Surrogate-model predictions for materials that may not exist (not simulated directly).

| formula | space group | functional | transverse sound velocity [km s⁻¹] |
|---|---|---|---|
| CaSi6Sn2Au13 | Pnnm, no. 58 | ML-r²SCAN | 1.54 |